# Surrogate-model predictions for real and hypothetical materials

With ML-DFT-HSE06, we obtain for a native oxygen interstitial (O_i) in cubic YSc3O6 (Ia-3) (remark: further charges may be stable) a transition level above valence band (+1/0) of 0.74 eV. Calculations on silicon aluminum scandium oxide glass (Al/(Si+Al+Sc) = 0.11, Sc/(Si+Al+Sc) = 0.06) with ML-DFT-r2SCAN (remark: a learned potential made the glass) yield a formation energy of -2.97 eV/atom. Calculations on crystalline ZnMo on amorphous HfO2 with ML-DFT-r2SCAN (remark: a learned potential made the glass; this method failed a lab check) yield an effective work function of 3.98 eV. With ML-r2SCAN with HSE06 band edges, we obtain for Ge(110) with a Pd overlayer (remark: this method failed a lab check) an electron barrier of 0.65 eV. With ML-DFT-r2SCAN, we obtain for CaNbOx glass (Ca:Nb = 51:49) (remark: a learned potential made the glass) a static dielectric constant of 17.2. Calculations on interstitial hydrogen (H_i) in orthorhombic Ga2Te3 (gallium(III) telluride) (Pbcn) (in the growth environment that most promotes this defect) with ML-r2SCAN with HSE06 band edges (remark: further charges may be stable) yield a formation energy with Fermi level in mid gap of 1.54 eV. Calculations on monoclinic Ca2MgAsN (P21/m) with ML-r2SCAN+rVV10 yield a mean lattice thermal conductivity with one isotope of each element at 300 K by the Boltzmann equation in r2SCAN of 4.8 W/(m K). Calculations on AlHfSiOx glass (Al:Hf:Si = 47:38:15) with ML-r2SCAN with HSE06's shift (remark: a learned potential made the glass; this method failed a lab check) yield an estimated Tauc gap of 5.89 eV. Calculations on Fr3WH7 (Fmm2) with ML-DFT-r2SCAN yield a formation energy of -0.17 eV/atom. Calculations on Si-Ca-O-N glass (cation ratio Si:Ca = 66:34, N/(N+O) = 0.23) with ML-r2SCAN with HSE06's shift (remark: a learned potential made the glass; this method failed a lab check) yield an estimated Tauc gap of 5.55 eV. With ML-DFT-r2SCAN, we obtain for the (0 0 1) facet of monoclinic BaCuZn (C2/m) a surface energy of 0.36 J/m2. Calculations on CuCo4InSe8 (F-43m) with ML-DFT-r2SCAN yield a hole mass of 2.99 m_e.